Estimates, from a fitted model

Table. ML-estimated band gap [electron-volts].
InCo(AsSe3)2, 1.16
GaSb0.9N0.1, 0.50
thallium aluminum selenide TlAl₃Se₅, 2.71
chromium sodium oxide Cr₄Na₂O₁₃, 1.97
rubidium lithium gadolinium bromide Rb₂LiGdBr₆ (Fm3̄m), 4.87
F-43m Zn0.3967Cd0.0253Ga0.413S, 3.27
europium gallium aluminum hydride Eu₂Ga₀.₉₈Al₀.₀₂H₇, 2.00
potassium holmium cobalt oxide K₆HoCo₃O₈, 1.79
Zn₀.₉₉Al₀.₀₁As₀.₀₁Se₀.₉₉, 2.64
CdGa₂GeS₆, 3.15
MoSe₀.₄O₁.₆, 1.39
copper lithium tin sulfide Cu₁.₆Li₀.₄SnS₃, 1.25
P4/nbm Rb₃LiGe₃Se₈, 2.17
In0.75Sb1.25S3, 1.72
lutetium indium sulfide LuInS₃, 2.29
lead strontium selenide Pb₀.₆₆Sr₀.₃₄Se, 1.27
Imma Ag₂MnAl₀.₆₂Fe₀.₃₈F₇, 3.50
H₄GeS₄, 3.70
KSc(SnO₃)₂, 3.99
Cs₂NaBi₀.₇Yb₀.₃F₆, 4.15
CsSnI₀.₃Br₂.₇, 1.72
Fe3Si3Ag3Bi4Se18, 0.86
P-1 IBr3, 1.78
Rb3Ce0.4Pr0.6Br6, 3.18